Surrogate-model predictions

* alpha-SnO (P4/nmm), C on Sn's site next to Ga on Sn's site: ML-HSE06 (remark: shallow levels aren't counted) transition level above valence band (+1/-1) 0.47 eV
* monoclinic ZrO2, vacant Zr site directly beside the Y-on-Zr substitution: estimated HSE06 fixed-charge binding energy (q = -5) -0.5 eV
* polar orthorhombic HfO2, 1NN complex of In at a site normally held by Hf with a single Zr atom replacing Hf: ML-HSE06 complex binding energy for total charge 0 -0.01 eV
* zinc-blende BAs, Cu_B-Te_As complex: surrogate HSE06 (remark: shallow levels aren't counted) transition level above valence band (0/-1) 0.72 eV
* ZB InP, C_In substitution next to a chlorine atom occupying a phosphorus site: ML-predicted HSE06 (remark: shallow levels aren't counted) +1/0 transition level relative to the CBM (downward) 0.07 eV
* zircon, ZrSiO4, complex of As in place of one O atom and substitutional In on the Zr sublattice: ML-predicted HSE06 charge-conserving binding energy for As_O(+2) + In_Zr(-1) → As_O–In_Zr(+1) 1.22 eV
* cuprite Cu2O, complex of a Be_Cu substitution and a Sr atom occupying a Cu site: ML-HSE06 (remark: shallow levels aren't counted) transition level above valence band (+2/0) 1.23 eV
* Hf0.5Zr0.5O2 in hafnia's polar orthorhombic form, with Hf and Zr in alternate (001) planes, nearest-neighbour configuration of a single C interstitial and F at a site normally held by O: ML-estimated HSE06 Fermi-level-dependent binding energy at mid-gap -0.58 eV
* α-quartz SiO2, Y substituting for Si and a single Cr interstitial on neighbouring sites: ML-estimated HSE06 stabilization energy of the pair in Y_Si(-1) + Cr_i(+1) → Y_Si–Cr_i(0) 1.67 eV
* bixbyite In2O3, fluorine replacing an oxygen atom beside a beryllium atom occupying an indium site: surrogate HSE06 binding energy of the 0 complex 0.9 eV
* bulk hexagonal BN, extra Fe atom between lattice sites directly beside the N_B substitutional defect: surrogate HSE06 E_B (neutral) 2.86 eV
* hafnon (HfSiO4), Cd atom occupying a Hf site paired with a Re atom occupying a Hf site: surrogate HSE06 (remark: shallow levels aren't counted) ε(-5/-6) above the valence band maximum 7.23 eV